Predictions of a model fitted to DFT for known or invented materials (not calculations).

| compound | method | remark | formation energy [eV/atom] |
|---|---|---|---|
| a-Ge₃SeS₆ | ML-r²SCAN+rVV10 | a learned potential made the glass | -0.23 |
| a-SiNOH (atomic ratio Si:N:O:H = 57:25:9:9, ρ = 3.090 g/cm³) | ML-r²SCAN+rVV10 | a learned potential made the glass | -0.56 |
| amorphous WSnSi alloy (atomic ratio W:Sn:Si = 57:25:18) | ML-r²SCAN | a learned potential made the glass | 0.40 |
| amorphous Ti47Nb31Ta22 oxide | ML-r²SCAN+rVV10 | a learned potential made the glass | -3.08 |
| amorphous In47Ga24Zn20Sn9 oxide | ML-r²SCAN+rVV10 | a learned potential made the glass | -1.79 |
| a-Si–Ge–O–N (31.6 at.% Si, 3.5 at.% Ge, 54.5 at.% O and 10.4 at.% N) | ML-r²SCAN+rVV10 | a learned potential made the glass | -2.48 |
| amorphous B47Al32Fe21 oxide | ML-r²SCAN+rVV10 | a learned potential made the glass | -2.66 |
| a-Hf–Lu–O (20.5 at.% Hf, 15.4 at.% Lu and 64.1 at.% O) | ML-r²SCAN+rVV10 | a learned potential made the glass | -3.76 |
| a-Al–Nb–O (28.7 at.% Al, 8.1 at.% Nb and 63.2 at.% O) | ML-r²SCAN+rVV10 | a learned potential made the glass | -3.13 |
| amorphous Cu51Hf38B11 oxynitride with 20% N | ML-r²SCAN+rVV10 | a learned potential made the glass | -2.24 |
| a-GeTeSe (atomic ratio Ge:Te:Se = 36:40:24) | ML-r²SCAN+rVV10 | a learned potential made the glass | -0.03 |
| a-CoPN (atomic ratio Co:P:N = 59:23:18) | ML-r²SCAN | a learned potential made the glass | -0.07 |
| a-Ta–Al–O (26.7 at.% Ta, 2.6 at.% Al and 70.7 at.% O) | ML-r²SCAN+rVV10 | a learned potential made the glass | -3.04 |
| a-Hf–Si–Al–O–N (29.7 at.% Hf, 5.1 at.% Si, 4.3 at.% Al, 30.4 at.% O and 30.4 at.% N) | ML-r²SCAN+rVV10 | a learned potential made the glass | -2.55 |
| a-Hf–Si–Ca–O–N (24 at.% Hf, 10.8 at.% Si, 5.2 at.% Ca, 30 at.% O and 30 at.% N) | ML-r²SCAN+rVV10 | a learned potential made the glass | -2.46 |
| a-Si–Ti–O–N (31 at.% Si, 3.1 at.% Ti, 61.3 at.% O and 4.6 at.% N) | ML-r²SCAN+rVV10 | a learned potential made the glass | -2.82 |
| amorphous Ta42Mo38Si20 oxide | ML-r²SCAN+rVV10 | a learned potential made the glass | -2.72 |
| amorphous NiFeGe alloy (atomic ratio Ni:Fe:Ge = 84:7:9) | ML-r²SCAN | a learned potential made the glass | 0.02 |
| amorphous Zn40Bi32Ru28 oxide | ML-r²SCAN+rVV10 | a learned potential made the glass | -1.47 |
| a-SnBaGeTe (atomic ratio Sn:Ba:Ge:Te = 35:15:19:31) | ML-r²SCAN+rVV10 | a learned potential made the glass | -0.36 |
| a-AlBCN (atomic ratio Al:B:C:N = 31:12:28:29, ρ = 2.743 g/cm³) | ML-r²SCAN+rVV10 | a learned potential made the glass | -0.65 |
| amorphous Zn66Si22Sn12 oxide | ML-r²SCAN+rVV10 | a learned potential made the glass | -1.99 |
| a-Zr–Ti–Si–P–O (14.9 at.% Zr, 9.2 at.% Ti, 6.9 at.% Si, 2 at.% P and 67 at.% O) | ML-r²SCAN+rVV10 | a learned potential made the glass | -3.33 |
| amorphous FeWB alloy (atomic ratio Fe:W:B = 66:6:28) | ML-r²SCAN | a learned potential made the glass | 0.03 |